# Surrogate-model predictions for real and hypothetical materials (not first-principles results)

ML-r²SCAN predicts that Zr6GeTe2 in P-62m has a resistivity–mean free path product along the best axis of 24.6 ×10⁻¹⁶ Ω m². ML-r²SCAN gives Ti₄Ru₃Ga in C2/m, monoclinic a resistivity–mean free path product along the best axis of 21.5 ×10⁻¹⁶ Ω m². ML-r²SCAN gives LaCu₄Bi₂ in P4̄n2, tetragonal a resistivity–mean free path product along the best axis of 23.5 ×10⁻¹⁶ Ω m². ML-r²SCAN predicts that MgNi₆Si₄ in R3m, rhombohedral has a resistivity–mean free path product along the best axis of 13.0 ×10⁻¹⁶ Ω m². ML-r²SCAN predicts that Ti6CoTe2 in P-62m has a resistivity–mean free path product along the best axis of 8.5 ×10⁻¹⁶ Ω m². ML-r²SCAN gives TiCr₉Mg₂ in P4/mmm, tetragonal a resistivity–mean free path product along the best axis of 23.5 ×10⁻¹⁶ Ω m². ML-r²SCAN gives Ba₂₁Sr₈Y₁₆Ag₃ in Fmmm, orthorhombic a resistivity–mean free path product along the best axis of 50.4 ×10⁻¹⁶ Ω m². ML-r²SCAN+rVV10 predicts that AuBi₄Y₃ in R3m, rhombohedral has a resistivity–mean free path product along the best axis of 41.0 ×10⁻¹⁶ Ω m². ML-r²SCAN gives Sc₅Ga₂ in I4/mmm, tetragonal a resistivity–mean free path product along the best axis of 21.2 ×10⁻¹⁶ Ω m². ML-r²SCAN predicts that La3Ta22Al11In3 in P-3m1 has a resistivity–mean free path product along the best axis of 16.8 ×10⁻¹⁶ Ω m². ML-r²SCAN gives Ca₉La₃Cu₂Ag₄Pd₆ in Cmmm, orthorhombic a resistivity–mean free path product along the best axis of 21.8 ×10⁻¹⁶ Ω m². ML-r²SCAN predicts that Nb₄CuGe in I422, tetragonal has a resistivity–mean free path product along the best axis of 10.2 ×10⁻¹⁶ Ω m². ML-r²SCAN gives Cu2ZnP in Pnma a resistivity–mean free path product along the best axis of 15.5 ×10⁻¹⁶ Ω m². ML-r²SCAN gives Ta₁₄TiNb₃Fe₂ in I4/mmm, tetragonal a resistivity–mean free path product along the best axis of 7.2 ×10⁻¹⁶ Ω m². ML-r²SCAN gives La₄NiPt in I422, tetragonal a resistivity–mean free path product along the best axis of 17.7 ×10⁻¹⁶ Ω m². ML-r²SCAN gives Al₄MgRhCu₂ in R3̄m, rhombohedral a resistivity–mean free path product along the best axis of 11.6 ×10⁻¹⁶ Ω m².